Compound & Space group & System & Theory & Remark & Result \\
\hline
CoS & C2 & - & ML-r²SCAN & without LO-TO splitting & highest optical phonon frequency at Γ 364 cm-1 \\
amorphous La34Sr24As24Sc18 oxide & - & - & ML-r²SCAN & a learned potential made the glass & formation energy E$_f$ -3.13 eV per atom \\
MoP(10$\bar{1}$1)/CaMg$_2$Bi$_2$(0001) interface & - & - & ML-r2SCAN+rVV10 with HSE06 band edges & this method failed a lab check & electron barrier height 0.55 eV \\
β-Al$_{1.25}$In$_{0.25}$Ga$_{0.5}$O$_3$/β-AlGa$_{0.5}$In$_{0.5}$O$_3$ interface on a (001) β-Al$_{0.5}$Ga$_{1.5}$O$_3$ substrate & - & - & an ML model of a dielectric-dependent hybrid with spin–orbit coupling & this method failed a lab check & band offset VBM(β-Al$_{1.25}$In$_{0.25}$Ga$_{0.5}$O$_3$) − VBM(β-AlIn$_{0.5}$Ga$_{0.5}$O$_3$) -0.31 eV \\
ScPO$_4$(100) covered by Na(110) & - & - & ML-r2SCAN+rVV10 with HSE06 band edges & - & electron barrier height 1.06 eV \\
Zr4GaBeC2 & P-6m2 & - & ML-r²SCAN & - & ħω_p 3.64 eV \\
SnGe(PO$_4$)$_2$ & #12 & - & ML-r²SCAN & - & effective mass of holes 2.59 m₀ \\
amorphous ZrO$_2$ with a PtY overlayer & - & - & ML-r²SCAN & a learned potential made the glass & work of separation with slabs frozen at the interface geometry 3.14 J m-2 \\
Rb$_6$Tl$_3$Ga$_6$AgBr$_{24}$ & #119 & - & ML-r2SCAN+rVV10 & - & effective mass of holes 5.4 m₀ \\
(0001) Ti$_4$SnN$_3$ surface & #194 & - & ML-r²SCAN & - & E$_{vac}$ − E$_F$ 4.86 eV \\
C$_6$H$_6$N$_2$O$_2$S & #14 & - & ML-r2SCAN+rVV10 & - & bulk modulus K 14.2 GPa \\
Cu host with F solute at T = 850 K & - & - & ML-r²SCAN & - & free energy of grain boundary segregation -0.90 eV \\
HfPt$_3$ on a GaAs(100) substrate & - & - & ML-r²SCAN & - & interfacial energy γ 1.14 J m-2 \\
β-AlGaO3/β-Al0.75Ga1.25O3 on β-AlIn0.5Ga0.5O3(010) & - & - & an ML model of a dielectric-dependent hybrid with spin–orbit coupling & this method failed a lab check & band offset VBM(β-AlGaO$_3$) − VBM(β-Al$_{0.75}$Ga$_{1.25}$O$_3$) -0.03 eV \\
Zr$_3$O$_5$(CO$_3$) & #1 & - & ML-r²SCAN & - & shear elastic modulus 68 GPa \\
(100) AgPb$_2$IO$_6$ surface & #205 & - & an ML model of the study of adsorption in HSE06 (starting from r2SCAN's structures) & - & E$_{ad}$ of Cl using HSE06 0.56 eV \\
TlGaSiO$_4$ & #159 & - & ML-r²SCAN & - & estimated bandgap energy 4.46 eV \\
La$_2$Se$_3$ (lanthanum(III) selenide) & #167 & diffusion of interstitial Se, path: the easiest & ML-r2SCAN on a learned potential's paths & - & migration energy 0.57 eV \\
TiSi (titanium monosilicide) & #23 & (011) face & ML-r²SCAN & - & γ$_{surf}$ 1.85 J m-2 \\
MgZrN$_2$ & #166 & Pt substitutional on N & ML-HSE06 & further charges may be stable & (+1/0) defect level above the top of the valence band 1.55 eV \\
Sb$_3$O$_6$N & #8 & - & ML-r²SCAN & - & electron effective mass 0.94 m₀ \\
(10$\bar{1}$0) Y$_7$SnAu$_8$Bi$_8$ surface & #150 & - & ML-r²SCAN & - & γ$_{surf}$ 0.76 J m-2 \\
3C-silver & - & dilute S solute & ML-r²SCAN & - & solution energy relative to the elemental solute 0.40 eV \\
NbON (niobium oxynitride) & #8 & Ti substitutional on Nb, at the defect's most favorable μ limit & ML-r2SCAN with HSE06 band edges & further charges may be stable & formation energy with the Fermi level at midgap 1.12 eV \\
amorphous B$_{0.8}$P$_{0.2}$O$_{1.7}$/GaN & - & - & ML-r2SCAN with hybrid band edges & a learned potential made the glass; this method failed a lab check & conduction band offset (B$_{0.8}$P$_{0.2}$O$_{1.7}$ relative to GaN) 4.79 eV \\
Sn2SF2 & I4/mmm & - & ML-HSE06 & - & estimated bandgap energy 1.28 eV \\
amorphous Al$_2$O$_3$ with a Sr$_3$Ba overlayer & - & - & ML-r²SCAN & a learned potential made the glass; this method failed a lab check & effective workfunction Φ$_{eff}$ 3.27 eV \\
CuGaSe$_2$(101)/Ta$_3$I$_7$(001) heterojunction & - & - & ML-r2SCAN+rVV10 with HSE06 band edges & - & band offset VBM(CuGaSe$_2$) − VBM(Ta$_3$I$_7$) 0.20 eV \\
ordered AlSb$_{0.5}$P$_{0.5}$ & #115 & - & ML-HSEsol & - & optical permittivity ε$_{opt}$ 8.7 \\
(100) BaCaGaTaO$_6$ surface & #216 & - & ML-r²SCAN & - & γ$_{surf}$ 1.19 J m-2 \\
Na3Ga3SiTe8 & P-4 & - & ML-HSE06 & - & estimated bandgap energy 2.10 eV \\
Bi(0001) on LaAlO3(10−14) (rhombohedral perovskite structure) & - & - & ML-r2SCAN+rVV10 & this method failed a lab check & interface separation energy 0.39 J m-2 \\